Ti3BAs in P321 / ML-r2SCAN meta-GGA / Debye temperature 604 K
ScSiBi₄ in Cmcm / ML-r²SCAN+rVV10 / Debye temperature 131 K
Cs₂CoF₄ in P4/mmm / ML-r²SCAN+rVV10 / Debye temperature 223 K
Na₃Sr₂Ga₂AgF₁₄ in P-1 / ML-r²SCAN+U / Debye temperature 328 K
NaLiCu2Ge2 in P-3 / ML-r2SCAN meta-GGA / Debye temperature 317 K
Y4SnSbS2 in P2/m / ML-r²SCAN+rVV10 / Debye temperature 328 K
Ce3In3LaS8 in R-3m / ML-r²SCAN+rVV10 / Debye temperature 229 K
Gd₄Te₃Se₄ in C2/m / ML-r²SCAN+rVV10 / Debye temperature 202 K
Mg5Ir7 in Cmmm / ML-r2SCAN meta-GGA / Debye temperature 324 K
Ca₂Mg₂RuO₂ in I4/mmm / ML-r²SCAN+rVV10 / Debye temperature 523 K
MgSnO₂S in P4mm / ML-r2SCAN meta-GGA / Debye temperature 462 K
Hf₆Ga₃Cu₄Sb₃Pt₂ in P-1 / ML-r2SCAN meta-GGA / Debye temperature 300 K
Ba₅Te₄Se in I4/mmm / ML-r²SCAN+rVV10 / Debye temperature 186 K
Y₃HfSc₆Ga₄Ru₄ in P4/mmm / ML-r2SCAN meta-GGA / Debye temperature 336 K
Ga₁₀AgPbAu₈ in P3 / ML-r2SCAN meta-GGA / Debye temperature 167 K
Zr₆MnSn₂As₆Ru₅ in P4mm / ML-r2SCAN meta-GGA / Debye temperature 371 K
Sc₅Zr₄Ag in P4/mmm / ML-r2SCAN meta-GGA / Debye temperature 311 K
Ba₆Hf₃SnO₁₄ in I-4m2 / ML-r2SCAN meta-GGA / Debye temperature 405 K
Sc₈Ni₂Au in C2/m / ML-r2SCAN meta-GGA / Debye temperature 317 K
CrV6W in Amm2 / ML-r2SCAN meta-GGA / Debye temperature 368 K
ZnAu₂GeTe₄ in I-42m / ML-r2SCAN meta-GGA / Debye temperature 164 K
Ni₄GaSi in Pmc2₁ / ML-r2SCAN meta-GGA / Debye temperature 451 K
RuNi₂Be₃ in P4/mmm / ML-r2SCAN meta-GGA / Debye temperature 625 K
Si15Ge3As2Rh20 in P-1 / ML-r2SCAN meta-GGA / Debye temperature 456 K
Sr₄SSe₃ in R3m / ML-r²SCAN+rVV10 / Debye temperature 189 K
Sr2ScGe7 in P-4m2 / ML-r2SCAN meta-GGA / Debye temperature 224 K
Sc₂MnO₄(AsO₄) in I-4m2 / ML-r²SCAN+U / Debye temperature 582 K
MnCoRhGa in F-43m / ML-r2SCAN meta-GGA / Debye temperature 423 K
BaPdF₆ in R-3 / ML-r²SCAN+U / Debye temperature 288 K
Rb₂Zn₃(SeO₃)₄ in C2/c / ML-r2SCAN meta-GGA / Debye temperature 232 K
Mn₆Ni₂Ir₁₃RuPt in P4/mmm / ML-r2SCAN meta-GGA / Debye temperature 411 K
NdRhGa in P-62m / ML-r2SCAN meta-GGA / Debye temperature 240 K